Crystal & Space group & Method & Remark & Result \\
\hline
C₁₁H₁₃NO₄ & P1̄ & ML-r2SCAN+rVV10 & - & effective hole mass 8.5 m_e \\
Fe₉Ga₃Mn₅V₃ & Pc & ML-r2SCAN & - & estimated band gap Eg 0.00 eV \\
Ge₄₇As₅Se₄₈ glass (at.%) & - & ML-r2SCAN with HSE06's shift & a learned potential made the glass; this method failed a lab check & estimated Tauc gap 0.86 eV \\
Dy₅S₇ & C2/m & ML-r2SCAN & - & intrinsic resistivity at 300 K 77 micro-ohm cm \\